{"formula": "BeGa2Se4", "sg": "I-4", "case": "at 300 K", "xc": "ML-r2SCAN+rVV10", "κ_L (isotopically pure) [W/(m K)]": 12.7}
{"formula": "SrZn2CaO4", "sg": "Imm2", "xc": "ML-r2SCAN, quasi-harmonic to first order", "direction-averaged linear expansion coefficient α_L(300 K) computed with the r2SCAN functional [10⁻⁶/K]": 10.4}
{"formula": "amorphous Si71Zr19As10 oxide", "xc": "ML-r2SCAN", "remark": "a learned potential made the glass", "static dielectric constant ε_0": 5.67}
{"formula": "(301) Zr7Ta8SnC16 surface", "sg": "P-1", "xc": "ML-r2SCAN", "work function [eV]": 3.42}